Surrogate-model predictions (not calculations)

We ran ML-r2SCAN on Rh and Ni on each other's sites in LiCa2Ni2BRh33 (I-4m2) (charge: 0) and found that its antisite pair formation energy (nearby sites) is -0.27 eV.
When Si and Sn on each other's sites in ordered Sn0.5Si0.5Se2 (I-42m) (charge: 0) is calculated with ML-r2SCAN, the antisite pair formation energy (nearby sites) is 0.34 eV.
We ran ML-r2SCAN on Ti and Ta on each other's sites in TiTa3N4 (Pm-3m) (charge: 0) and found that its antisite pair formation energy (nearby sites) is -0.48 eV.
When Hf and W on each other's sites in HfW3 (Fm-3m) (charge: 0) is calculated with ML-r2SCAN, the antisite pair formation energy (nearby sites) is -0.07 eV.
We ran ML-r2SCAN on Ag and Cd on each other's sites in Ag2CdGeS4 (Pmn21) (charge: 0) and found that its antisite pair formation energy (nearby sites) is 0.21 eV.
When Ru and Se on each other's sites in RaRuSeO6 (P-6c2) (charge: 0) is calculated with ML-r2SCAN, the antisite pair formation energy (nearby sites) is 0.20 eV.
When Mo and Si on each other's sites in MoSi2 (P6222) (charge: 0) is calculated with ML-r2SCAN, the antisite pair formation energy (nearby sites) is 5.31 eV.
We ran ML-r2SCAN on Cd and Zn on each other's sites in CdZnGe2As4 (I-4) (charge: 0) and found that its antisite pair formation energy (nearby sites) is -0.04 eV.